compound; theory; interface spacing [Å]
Nb(110) bonded to NbC(001) (rock salt structure); ML-r²SCAN+rVV10; 1.70
Cr(110) on Mo-ended Mo3Si(001) (A15 structure); ML-r²SCAN+rVV10; 1.93
Nb(110) bonded to YAlO3(010) (orthorhombic perovskite structure); ML-r²SCAN+rVV10; 1.65
Li(110) bonded to N-ended TaN(10−12) (tungsten carbide structure); ML-r²SCAN+rVV10; 0.92
Pb(001) bonded to TaB(111) (CrB structure); ML-r²SCAN+rVV10; 2.24
Pt3Sn(111) on TaN(10−11) (ε-TaN structure); ML-r²SCAN+rVV10; 1.79
CuZn(110) bonded to OsO2(101) (rutile structure); ML-r²SCAN+rVV10; 1.62
Ti(0001) on B-ended MoB2(0001) (rhombohedral MoB2 structure); ML-r²SCAN+rVV10; 1.58
Pt(001) bonded to TaN(10−10) (tungsten carbide structure); ML-r²SCAN+rVV10; 1.91
Co(0001) on CaWO4(001) (scheelite structure); ML-r²SCAN+rVV10; 1.76
W(110) bonded to ZnTiO3(0001) (ilmenite structure); ML-r²SCAN+rVV10; 1.99
NiAl(110) bonded to Pd-ended PdCoO2(0001) (delafossite structure); ML-r²SCAN+rVV10; 2.10
Ag(111) bonded to NbC(110) (rock salt structure); ML-r²SCAN+rVV10; 2.28
Al3Sc(111) bonded to W-ended W2B(001) (CuAl2 structure); ML-r²SCAN+rVV10; 2.22
W(110) bonded to PdSi(011) (MnP structure); ML-r²SCAN+rVV10; 1.92
Al(001) on MgF2(100) (rutile structure); ML-r²SCAN+rVV10; 2.72
Cr(110) bonded to V-ended V2AlC(0001) (211 MAX structure); ML-r²SCAN+rVV10; 2.29
K(110) on CaTiO3(100) (orthorhombic perovskite structure); ML-r²SCAN+rVV10; 1.80
NiAl(110) bonded to Ta2B(101) (CuAl2 structure); ML-r²SCAN+rVV10; 1.85
Ni(001) bonded to MoB(110) (α-MoB structure); ML-r²SCAN+rVV10; 1.46
Pb(111) on KBr(110) (rock salt structure); ML-r²SCAN+rVV10; 3.43
Al(111) bonded to TiO2-ended SrTiO3(001) (cubic perovskite structure); ML-r²SCAN+rVV10; 2.01
Au(111) bonded to KBr(110) (rock salt structure); ML-r²SCAN+rVV10; 2.95
Nb(110) bonded to W-ended WC(0001) (tungsten carbide structure); ML-r²SCAN+rVV10; 2.41
K(110) bonded to NaTaO3(120) (orthorhombic perovskite structure); ML-r²SCAN+rVV10; 1.40
Pd(001) bonded to NiSi2(110) (fluorite structure); ML-r²SCAN+rVV10; 1.71
Ni(001) bonded to Ga2O3(11−20) (corundum structure); ML-r²SCAN+rVV10; 1.49
CuZn(110) on WB(110) (α-MoB structure); ML-r²SCAN+rVV10; 1.68
Hf(0001) bonded to AlPO4(10−12) (berlinite structure); ML-r²SCAN+rVV10; 1.25
Cr(110) bonded to YTaO4(010) (M′-fergusonite structure); ML-r²SCAN+rVV10; 1.51
Ru(0001) bonded to TiAl-ended Ti3AlC(001) (antiperovskite structure); ML-r²SCAN+rVV10; 2.09
W(110) bonded to NaF(110) (rock salt structure); ML-r²SCAN+rVV10; 2.34